Calculated results with some random noise added

We ran approximate HSE06 on O on As's site next to Sn on Ga's site in zinc-blende GaAs and found that its binding energy (positive if they attract) (Fermi level at the valence band's top) is -0.76 eV.

We ran approximate HSE06 on Sn on the Si sublattice with a vacant Si site as its nearest neighbour in low quartz (SiO2) (remark: Sn_Si–v_Si(0) may not be converged; Sn_Si–v_Si can rearrange into a lower defect) and found that its E_B (neutral) is 1.75 eV.